Estimates for ideal, clean interfaces

Task: estimate the ML-r2SCAN+rVV10 result for Pnma Pt2Ge3(201) on P6/mmm SrPd5(10-10).
Answer: interfacial work of separation 3.33 J m⁻²

Q: What does ML-r2SCAN+rVV10 give for P63/mmc Tc(10-11) on Fm-3m HfN(100)?
A: The interfacial work of separation is 3.6 J m⁻².

Q: What does ML-r2SCAN+rVV10 give for a Pb(001)/B-terminated ReB2(0001) (rhenium diboride structure) stack (remark: this method has passed no lab check, and failed one on pairs that react)?
A: The interfacial work of separation is 0.92 J m⁻².

Task: estimate the ML-r2SCAN+rVV10 result for C2/m TaSb2(001) covered by I41/amd Sn(110).
Answer: interfacial work of separation 2.1 J m⁻²